# Machine-learning estimates for real and hypothetical materials

Calculations on amorphous Al0.9Hf0.1O1.55 on monolayer WS2 with ML-r2SCAN with hybrid band edges (remark: a learned potential made the glass; this method failed a lab check) yield an electron barrier of 1.88 eV.
With ML-r2SCAN with hybrid band edges, we obtain for the 4H-SiC–a-Si₀.₉Mg₀.₁O₁.₉ interface (remark: a learned potential made the glass; this method failed a lab check) an electron barrier of 2.89 eV.
Calculations on amorphous Al0.5Ti0.5O0.39N0.91 on 4H-SiC with ML-r2SCAN with hybrid band edges (remark: a learned potential made the glass; this method failed a lab check) yield an electron barrier of -0.54 eV.
Calculations on the SiGe–a-La₀.₅Si₀.₅O₁.₅N₀.₁₇ interface with ML-r2SCAN with hybrid band edges (remark: a learned potential made the glass; this method failed a lab check) yield an electron barrier of 2.66 eV.
With ML-r2SCAN with hybrid band edges, we obtain for the Ge–a-Ga₀.₉Hf₀.₁O₁.₁₃N₀.₂₈ interface (remark: a learned potential made the glass; this method failed a lab check) an electron barrier of 0.51 eV.
Calculations on amorphous Ti0.9Hf0.1O2 on GaN with ML-r2SCAN with hybrid band edges (remark: a learned potential made the glass; this method failed a lab check) yield an electron barrier of 0.65 eV.
With ML-r2SCAN with hybrid band edges, we obtain for the GaN–a-Y₂Hf₂O₇ interface (remark: a learned potential made the glass; this method failed a lab check) an electron barrier of 1.68 eV.
With ML-r2SCAN with hybrid band edges, after melting in r2SCAN, we obtain for the SiGe–a-La₀.₈Sr₀.₂O₁.₄ interface (remark: this method failed a lab check) an electron barrier of 1.96 eV.
Calculations on amorphous Zr0.7Si0.3O1.45N0.36 on SiGe3 with ML-r2SCAN with hybrid band edges (remark: a learned potential made the glass; this method failed a lab check) yield an electron barrier of 1.73 eV.
With ML-r2SCAN with hybrid band edges, we obtain for the 4H-SiC–a-Ta₀.₈Mg₀.₂O₂.₂ interface (remark: a learned potential made the glass; this method failed a lab check) an electron barrier of 0.42 eV.
With ML-r2SCAN with hybrid band edges, we obtain for the InAlAs₂–a-La₀.₇Zn₀.₃O₁.₁₆N₀.₁₃ interface (remark: a learned potential made the glass; this method failed a lab check) an electron barrier of 1.29 eV.
Calculations on the Si–a-Si₀.₆Zr₀.₄O₁.₇₁N₀.₁₉ interface with ML-r2SCAN with hybrid band edges (remark: a learned potential made the glass; this method failed a lab check) yield an electron barrier of 1.75 eV.
Calculations on the 4H-SiC–a-BeGeO₃ interface with ML-r2SCAN with hybrid band edges (remark: a learned potential made the glass; this method failed a lab check) yield an electron barrier of 0.49 eV.
Calculations on the GaN–a-Sr₀.₈Sc₀.₂O₁.₁ interface with ML-r2SCAN with hybrid band edges (remark: a learned potential made the glass; this method failed a lab check) yield an electron barrier of 1.31 eV.
Calculations on the single-layer WSe₂–a-B₀.₇Dy₀.₃O₁.₅ interface with ML-r2SCAN with hybrid band edges (remark: a learned potential made the glass; this method failed a lab check; 4f levels left out) yield an electron barrier of 2.40 eV.
Calculations on the GaN–a-Sm₀.₈Ho₀.₂O₁.₅ interface with ML-r2SCAN with hybrid band edges (remark: a learned potential made the glass; this method failed a lab check; 4f levels left out) yield an electron barrier of 1.21 eV.